hexagonal NbN(10$\bar{1}$0) contact on cubic HfO$_{2}$(111)
functional: ML-r2SCAN+rVV10 with HSE06 band edges
remark: this method failed a lab check
Schottky barrier to the conduction band: 2.72 eV

WO$_{3}$(001) (monoclinic tungsten trioxide type) covered by CuZn(110)
functional: ML-r2SCAN+rVV10 with HSE06 band edges
Schottky barrier to the conduction band: 0.22 eV

a-Ti$_{0.7}$Zr$_{0.3}$O$_{2}$ on InGaAs$_{2}$
functional: ML-r2SCAN with hybrid band edges
remark: a learned potential made the glass; this method failed a lab check
electron barrier height: 1.58 eV

Mg12Cd4Se15 (space group I-43m)
functional: ML-r2SCAN and r2SCAN+rVV10
static dielectric constant κ: 7.3